ML-r²SCAN+rVV10 with HSE06 band edges predicts that the TeO₂ (101) (paratellurite structure)/Rh (111) interface has an E_c − E_F at the interface of 1.91 eV.
ML-r²SCAN+rVV10 with HSE06 band edges predicts that the TiO₂ (100) (rutile structure)/Pb (111) interface has an E_c − E_F at the interface of 0.31 eV.
ML-r²SCAN+rVV10 with HSE06 band edges predicts that the BaWO₄ (001) (scheelite structure)/Pd (111) interface has an E_c − E_F at the interface of 2.66 eV.
ML-r²SCAN+rVV10 with HSE06 band edges gives Cr(110) on LaGaO3(120) (orthorhombic perovskite structure) an E_c − E_F at the interface of 1.78 eV.
ML-r²SCAN+rVV10 with HSE06 band edges predicts that CuPd(110) on HfO2(110) (polar orthorhombic hafnia structure) has an E_c − E_F at the interface of 3.21 eV.
ML-r²SCAN+rVV10 with HSE06 band edges predicts that the CdF₂ (110) (fluorite structure)/Rh (111) interface has an E_c − E_F at the interface of 1.06 eV.
ML-r²SCAN+rVV10 with HSE06 band edges predicts that the SrO-ended SrTiO₃ (001) (cubic perovskite structure)/Au (111) interface has an E_c − E_F at the interface of 2.28 eV.
ML-r²SCAN+rVV10 with HSE06 band edges predicts that the Sr₂TiO₄ (001) (K2NiF4 structure)/Ir (001) interface has an E_c − E_F at the interface of 0.70 eV.
ML-r²SCAN+rVV10 with HSE06 band edges gives the Li₃PO₄ (110) (lithiophosphate structure)/Cu (001) interface an E_c − E_F at the interface of 4.46 eV.
ML-r²SCAN+rVV10 with HSE06 band edges predicts that Re(0001) on SrO(110) (rock salt structure) has an E_c − E_F at the interface of 1.33 eV.
ML-r²SCAN+rVV10 with HSE06 band edges predicts that the CaO (001) (rock salt structure)/Al (111) interface has an E_c − E_F at the interface of 1.64 eV.
ML-r²SCAN+rVV10 with HSE06 band edges predicts that the PbF₂ (110) (fluorite structure)/In (101) interface has an E_c − E_F at the interface of 1.96 eV.
ML-r²SCAN+rVV10 with HSE06 band edges gives the CaSnO₃ (001) (orthorhombic perovskite structure)/W (110) interface an E_c − E_F at the interface of 0.24 eV.
ML-r²SCAN+rVV10 with HSE06 band edges gives Pd(001) on Li3PO4(110) (lithiophosphate structure) an E_c − E_F at the interface of 5.02 eV.
ML-r²SCAN+rVV10 with HSE06 band edges predicts that the YTaO₄ (010) (M′-fergusonite structure)/Sn (100) interface has an E_c − E_F at the interface of 1.17 eV.
ML-r²SCAN+rVV10 with HSE06 band edges predicts that the AlF₃ (101̄0) (rhombohedral trifluoride structure)/Ca (111) interface has an E_c − E_F at the interface of 2.45 eV.